Estimated by a model fitted to DFT

Calculations on YSi(111)/Nb$_3$B$_2$(100) with surrogate r2SCAN+rVV10 yield an interfacial work of separation of 2.9 J/m2. With surrogate r2SCAN+rVV10, we obtain for CuAl$_2$(101)/V(110) an interfacial work of separation of 3.7 J/m2. With surrogate r2SCAN+rVV10, we obtain for SmRh(110)/Mo$_2$GaC(10-12) an interfacial work of separation of 3.1 J/m2. With surrogate r2SCAN+rVV10, we obtain for Nb$_5$N$_6$(10-10)/SrO(100) (remark: this method failed a lab check: work of separation) an interfacial work of separation of 2.7 J/m2. With surrogate r2SCAN+rVV10, we obtain for R-3m RbSmSe2(0001) on P-1 HfZrO4(001) [baddeleyite (001)] an interfacial work of separation of 0.4 J/m2. Calculations on Ge$_2$As$_2$Te$_5$(0001)/cubic CdS(111)A with surrogate r2SCAN+rVV10 yield an interfacial work of separation of 0.3 J/m2. With surrogate r2SCAN+rVV10, we obtain for IrSi(011)/Zr$_2$Si(101) an interfacial work of separation of 3.9 J/m2. Calculations on Im-3m W(110) on Pm-3m TiIr3(100) with surrogate r2SCAN+rVV10 yield an interfacial work of separation of 6.3 J/m2. Calculations on MgAg(110)/Nb$_3$Al$_2$C(110) with surrogate r2SCAN+rVV10 yield an interfacial work of separation of 2.3 J/m2. Calculations on InGaSb$_2$(100) [zincblende (110)]/ZnSiAs$_2$(110) with surrogate r2SCAN+rVV10 yield an interfacial work of separation of 0.7 J/m2. With surrogate r2SCAN+rVV10, we obtain for Pnnm PtGe2(110) on P42/nmc ZrO2(001) (remark: this method failed a lab check: work of separation) an interfacial work of separation of 0.6 J/m2. With surrogate r2SCAN+rVV10, we obtain for ScS(100)/KSmS$_2$(10-14) (remark: this method failed a lab check: work of separation) an interfacial work of separation of 0.5 J/m2. Calculations on Pnnm NiSb2(101) on P63/mmc CuAlO2(10-10) with surrogate r2SCAN+rVV10 (remark: this method failed a lab check: work of separation) yield an interfacial work of separation of 0.5 J/m2. Calculations on Mo$_2$B(001)/As$_2$Te$_3$(001) with surrogate r2SCAN+rVV10 (remark: this method failed a lab check: work of separation) yield an interfacial work of separation of 3.4 J/m2. With surrogate r2SCAN+rVV10, we obtain for PdCoO$_2$(01-15)/Hf(0001) an interfacial work of separation of 5 J/m2. With surrogate r2SCAN+rVV10, we obtain for Pnma LaGaO3(001) on Fm-3m HfO2(110) an interfacial work of separation of 1.6 J/m2. With surrogate r2SCAN+rVV10, we obtain for Ir(111)/PbTe(110) (remark: this method failed a lab check: work of separation) an interfacial work of separation of 1.6 J/m2. Calculations on RuO$_2$(110)/CaCd$_2$Sb$_2$(01-11) with surrogate r2SCAN+rVV10 (remark: this method failed a lab check: work of separation) yield an interfacial work of separation of 1.6 J/m2. Calculations on I4/mcm Cr5B3(001) on P4/mmm FePt(001) with surrogate r2SCAN+rVV10 yield an interfacial work of separation of 6.6 J/m2. Calculations on P6/mmm BaAg5(0001) on P6322 BaAl2O4(0001) with surrogate r2SCAN+rVV10 (remark: this method failed a lab check: work of separation) yield an interfacial work of separation of 1.3 J/m2. With surrogate r2SCAN+rVV10, we obtain for hexagonal Co(10-10)/HoNiSb(110) (remark: this method failed a lab check: work of separation) an interfacial work of separation of 2.7 J/m2. With surrogate r2SCAN+rVV10, we obtain for Fe(110) on MoB(110) (α-MoB structure) (remark: this method has passed no lab check, and failed one on pairs that react) an interfacial work of separation of 4.4 J/m2. Calculations on ScNbO$_4$(010)/Ca$_2$Sn(100) with surrogate r2SCAN+rVV10 yield an interfacial work of separation of 1.2 J/m2. Calculations on BaAg$_5$(0001)/Be(10-10) with surrogate r2SCAN+rVV10 yield an interfacial work of separation of 2.3 J/m2. Calculations on SrHg(111)/V(110) with surrogate r2SCAN+rVV10 yield an interfacial work of separation of 2.1 J/m2. Calculations on NbB$_2$(10-11)/TiSi$_2$(001) (Cmcm) with surrogate r2SCAN+rVV10 yield an interfacial work of separation of 2.6 J/m2. With surrogate r2SCAN+rVV10, we obtain for Pbcn W2C(111) on P63/mmc VP(10-10) an interfacial work of separation of 3.5 J/m2. With surrogate r2SCAN+rVV10, we obtain for Cu(111)/SrCaSn(001) (remark: this method failed a lab check: work of separation) an interfacial work of separation of 1.7 J/m2. With surrogate r2SCAN+rVV10, we obtain for V$_3$Sb(100)/Ni$_2$B(110) an interfacial work of separation of 4.4 J/m2. Calculations on Fm-3m TaC(100) on I4/mmm Sr3Ti2O7(001) with surrogate r2SCAN+rVV10 (remark: this method failed a lab check: work of separation) yield an interfacial work of separation of 1 J/m2. With surrogate r2SCAN+rVV10, we obtain for Mo(100)/BaH$_2$(011) (remark: this method failed a lab check: work of separation) an interfacial work of separation of 1.7 J/m2. Calculations on Ti$_6$Ge$_5$(110)/NbAs(001) with surrogate r2SCAN+rVV10 yield an interfacial work of separation of 3.8 J/m2.